# Learned estimates of DFT results for possibly hypothetical materials (not calculations)

Calculations on InYZn [P-6m2] with ML-r²SCAN yield a reflectance (550 nm) of 42.2 %.

Calculations on AuGaSr4Zn14 [P-4m2] with ML-r²SCAN yield a reflectance (550 nm) of 72.2 %.

Calculations on BaRh3Sb2 [C2/m] with ML-r²SCAN yield a reflectance (550 nm) of 50.4 %.

With ML-r²SCAN, we obtain for B4NTi3 [R-3m] a reflectance (550 nm) of 50.5 %.